Formula  Space group  Functional  Result
AgNiPd2Sc4  R-3m  ML-DFT (r2SCAN)  minimum Drude plasma frequency over polarization directions 5.34 eV
AlBi4Ho2PdSi6  P-6  ML-DFT (r2SCAN)  volume-normalised absorption cross-section of a small spherical particle in water over 400–700 nm 10.8 μm²/μm³